Surrogate-model predictions

We ran ML-predicted HSE06 on substitutional Be on the Ga sublattice paired with S in place of one P atom in zinc-blende GaP (F-43m) and found that its charge-neutral pair binding energy is 2.86 eV.
When interstitial F next to interstitial Mn in germanium is calculated with ML-estimated HSE06, the binding energy (positive if they attract) (Fermi level at the conduction band's bottom) is 0.61 eV.
When mobile interstitial Si in the +4 charge state in rhombohedral LiTaO3 is calculated with ML-predicted HSE06, the kinetic barrier to long-range diffusion is 2.53 eV.
We ran estimated DFT (r2SCAN) on vanadium migration by the interstitial mechanism in Y2O3 (Ia-3) (bixbyite, charge +5) and found that its migration barrier is 1.87 eV.
We ran surrogate HSE06 on a complex of a F_i interstitial and a Fe_i interstitial in bixbyite In2O3 (remark: shallow levels aren't counted) and found that its transition level above valence band (+2/+1) is 0.96 eV.
We ran estimated r2SCAN on Ge on Cd moving with a neighbouring V_Cd [-2] in zinc-blende CdTe and found that its kinetic barrier to long-range diffusion is 1.58 eV.
When phosphorus in place of one carbon atom next to interstitial hydrogen in diamond (C) is calculated with ML-HSE06 (remark: shallow levels aren't counted), the +2/+1 thermodynamic level (from VBM) is 0.53 eV.
When the first-neighbour pair formed by one Li atom in an interstitial position and W on the Hf sublattice in monoclinic HfO2 is calculated with ML-estimated HSE06, the binding energy with pair and constituents neutral is 1.06 eV.